Learned estimates of DFT results (not calculations)

ML-DFT-r2SCAN run on Sr₃BeZn₂Si₃ [P4₂/mcm] finished: interband imaginary permittivity ε″ at 2 eV = 17.2